Task: estimate the ML-r2SCAN+rVV10 result for Zn2Si2As3P (C2) (remark: without LO-TO splitting).
Answer: highest zone-center phonon 455 cm-1

Q: What does ML-r²SCAN give for Na2CeN2 (C2/m) (remark: without LO-TO splitting)?
A: The highest zone-center phonon is 516 cm-1.

Q: What does ML-r2SCAN+rVV10 give for Mg2BeTe3 (Cc) (remark: without LO-TO splitting)?
A: The highest zone-center phonon is 409 cm-1.

Task: estimate the ML-r2SCAN+U result for Ni2V2O7 (Fd-3m) (remark: without LO-TO splitting).
Answer: highest zone-center phonon 835 cm-1

Q: What does ML-r²SCAN give for CsKNi(CN)4 (P1) (remark: without LO-TO splitting)?
A: The highest zone-center phonon is 2321 cm-1.

Task: estimate the ML-r²SCAN result for ZrCoSb (F-43m) (remark: without LO-TO splitting).
Answer: highest zone-center phonon 233 cm-1

Q: What does ML-r²SCAN give for ScIn2N3 (Pnma) (remark: without LO-TO splitting)?
A: The highest zone-center phonon is 663 cm-1.

Q: What does ML-r²SCAN give for BaCdPdO3 (Imm2) (remark: without LO-TO splitting)?
A: The highest zone-center phonon is 595 cm-1.

Task: estimate the ML-r²SCAN result for VRh3 (Pm-3m) (remark: without LO-TO splitting).
Answer: highest zone-center phonon 230 cm-1

Q: What does ML-HSE06 give for Mn2VBiS3O3 (P1) (remark: without LO-TO splitting)?
A: The highest zone-center phonon is 739 cm-1.

Task: estimate the ML-HSEsol result for HgNa2HfS4 (C2/c) (remark: without LO-TO splitting).
Answer: highest zone-center phonon 351 cm-1

Q: What does ML-HSEsol give for ZnAl2SiN4 (I-42d) (remark: without LO-TO splitting)?
A: The highest zone-center phonon is 866 cm-1.

Task: estimate the ML-r²SCAN result for TaAl3V4CO19 (P4/mmm) (remark: without LO-TO splitting).
Answer: highest zone-center phonon 1294 cm-1

Task: estimate the ML-r2SCAN+rVV10 result for CrTe2 (P-3m1) (remark: without LO-TO splitting).
Answer: highest zone-center phonon 224 cm-1

Q: What does ML-r²SCAN give for Co2C (Pnnm) (remark: without LO-TO splitting)?
A: The highest zone-center phonon is 716 cm-1.

Task: estimate the ML-r²SCAN result for NaHfAgF6 (P-1) (remark: without LO-TO splitting).
Answer: highest zone-center phonon 563 cm-1

Q: What does ML-HSE06 give for Na2Se2 (P63/mmc) (remark: without LO-TO splitting)?
A: The highest zone-center phonon is 257 cm-1.

Task: estimate the ML-r²SCAN result for Tm2O2(GeN2) (P-3m1) (remark: without LO-TO splitting).
Answer: highest zone-center phonon 790 cm-1

Task: estimate the ML-r²SCAN result for Zr5Fe2Pd (I4/mcm) (remark: without LO-TO splitting).
Answer: highest zone-center phonon 245 cm-1

Task: estimate the ML-r²SCAN result for Ba2CuTi2O7 (P-421m) (remark: without LO-TO splitting).
Answer: highest zone-center phonon 819 cm-1

Q: What does ML-r²SCAN give for SrO3 (Aea2) (remark: without LO-TO splitting)?
A: The highest zone-center phonon is 929 cm-1.

Q: What does ML-r²SCAN give for CuInSnS4 (I-4) (remark: without LO-TO splitting)?
A: The highest zone-center phonon is 342 cm-1.

Task: estimate the ML-PBEsol+U result for MgCaF5 (P-1) (remark: without LO-TO splitting).
Answer: highest zone-center phonon 544 cm-1

Q: What does ML-r²SCAN give for AgCuAl2S4 (I-42m) (remark: without LO-TO splitting)?
A: The highest zone-center phonon is 466 cm-1.

Q: What does ML-r2SCAN+rVV10 give for Sc4PRuSe5S5 (P1) (remark: without LO-TO splitting)?
A: The highest zone-center phonon is 481 cm-1.

Task: estimate the ML-r2SCAN+rVV10 result for LiSmTe2 (R-3m) (remark: without LO-TO splitting).
Answer: highest zone-center phonon 212 cm-1

Task: estimate the ML-r²SCAN result for SrDy2Ho2MgO8 (Pnma) (remark: without LO-TO splitting).
Answer: highest zone-center phonon 685 cm-1

Task: estimate the ML-r2SCAN+rVV10 result for MnTa3Se8 (Imm2) (remark: without LO-TO splitting).
Answer: highest zone-center phonon 294 cm-1

Task: estimate the ML-r2SCAN+rVV10 result for FeF5 (P3) (remark: without LO-TO splitting).
Answer: highest zone-center phonon 772 cm-1

Task: estimate the ML-r²SCAN result for ScTiGe4 (I-42m) (remark: without LO-TO splitting).
Answer: highest zone-center phonon 290 cm-1

Q: What does ML-HSE06 give for Ba2ScTaSi2O10 (P-1) (remark: without LO-TO splitting)?
A: The highest zone-center phonon is 1021 cm-1.

Task: estimate the ML-r²SCAN result for CuGaAsS (R3m) (remark: without LO-TO splitting).
Answer: highest zone-center phonon 322 cm-1